Rough figures, taken from calculations and perturbed at random.

Question: For the silicon–vacancy pair moving on the boron sublattice in zinc-blende boron arsenide (F-43m, No. 216, q = -2), what is the energy of the highest-lying transition state in which the impurity atom moves in approximate HSE06? Answer: 1.69 eV.
The approximate r2SCAN result for the energy difference ΔE for Si-site substitution in the first Si atomic layer, measured from the main interface site of the GaP/Si(001) heterojunction with Bi replacing an interfacial Si atom (1.69×10¹⁴ per cm²) is 0.22 eV.
Method: approximate PBE0; property: (0/1-) thermodynamic transition level above the valence band edge; structure: the hafnium-germanium pair (Hf_{Si}–Ge_{Si}) in α-quartz silica (P3_221, No. 154); value: 7.45 eV.
The (1+/0) thermodynamic transition level above the valence band edge that approximate r2SCAN assigns to the titanium-calcium pair (Ti_{Al}–Ca_{Al}) in corundum (alumina) is 0.38 eV.
In the case of the vacancy-carbon pair (Va_{P}–C_{P}) in InP (indium phosphide) (remark: at or just beyond a band edge in HSE06), the (0/2-) thermodynamic transition level below the conduction band edge from approximate HSE06 is about 0.1 eV.
In this work, the association energy for neutral defects (positive = bound) for Li on Al's site next to Mg on Al's site in wurtzite AlN (P63mc) at the approximate HSE06 level is 0.59 eV.
For the vacancy–solute binding energy (positive values indicate attraction) for the molybdenum–vacancy pair moving on the tungsten sublattice in W (tungsten), the approximate r2SCAN value is about 0.03 eV.
What does approximate HSE06 give for the migration energy barrier along the [1 0 0] direction of the sulfur–vacancy pair moving on the oxygen sublattice in polar orthorhombic hafnium oxide (Pca2_1, No. 29, q = 0) (remark: At the highest saddle the closed shell isn't the lowest electronic state)? 3.27 eV.
We consider the titanium-aluminum pair (Ti_{Hf}–Al_{Hf}) in baddeleyite-type hafnium oxide, for which the approximate HSE06 association energy for neutral defects (positive = bound) is -0.4 eV.
The approximate r2SCAN value of the energy required to form a vacancy for Ta migration by the vacancy mechanism in Ag (Fm-3m, fcc, on Ag's site, paired with a vacancy of Ag) (remark: The lowest form has the vacancy as far from the guest as the definition allows, so they may repel, and be kept together only by the definition) is about 0.50 eV.
Modelling the tantalum-strontium pair (Ta_{Zr}–Sr_{Zr}) in monoclinic zirconia (remark: the host may rearrange around Sr_Zr–Ta_Zr(+1)) with approximate PBE0, one finds that the (1+/1-) thermodynamic transition level above the valence band edge is about 1.54 eV.
Within approximate HSE06, the energy of the highest-lying transition state in which the impurity atom moves for the beryllium–vacancy pair moving on the indium sublattice in bixbyite indium oxide (Ia-3, No. 206, q = -4) (remark: The guest and the vacancy have formal charges of one sign, so they may repel, and be kept together only by the definition) comes to about 1.7 eV.
Q: What is the approximate r2SCAN with hybrid band edges electron injection barrier for amorphous Ge0.9Ga0.1O1.95 on WSe2 monolayer (remark: a learned potential made the glass; this method failed its lab check)? A: about -0.44 eV.
Approximate r2SCAN+rVV10 interface separation energy for tetragonal Mo2B(101) on a β-Ta2N(10-10) substrate: about 4.48 J m⁻².
For Sb_{i} migration in zinc-blende boron nitride (F-43m, No. 216, q = +3) (remark: r2SCAN's barrier changed by -0.38 eV from the smaller supercell to the larger, so it may not be converged in the cell's size), the approximate r2SCAN 3D migration barrier is about 6.3 eV.
Approximate r2SCAN predicts the (0/1-) thermodynamic transition level above the valence band edge for a silicon substitutional on hafnium in HfZrO4 (HZO) (Pc, No. 7, an ordered alloy) to be about 3.82 eV.
